At the ML-r²SCAN level, Ba2Pt4GaSb3 (P-4m2) shows a P-wave velocity VP of 3.49 km/s.

According to ML-r²SCAN, Sc2ZnAu (P4/mmm) has a P-wave velocity VP of 4.57 km/s.

According to ML-r2SCAN+U, orthorhombic NiGeGa2O6 (Pmm2) has a P-wave velocity VP of 7.03 km/s.

At the ML-r²SCAN level, cubic Ag6Cu2In3Nb3B (Fm-3m) shows a P-wave velocity VP of 4.47 km/s.

According to ML-r²SCAN, tetragonal Hf3Sc3Be4Fe2Si6Pd3 (P4mm) has a P-wave velocity VP of 6.14 km/s.

According to ML-r2SCAN+U, monoclinic Zr4CaO6 (P21/m) has a P-wave velocity VP of 7.24 km/s.

According to ML-r2SCAN+U, triclinic NiCoMgTe2O8 (P-1) has a P-wave velocity VP of 5.34 km/s.

According to ML-r2SCAN+rVV10, rhombohedral ordered Mg0.5Zn0.5S (R3m) has a P-wave velocity VP of 5.77 km/s.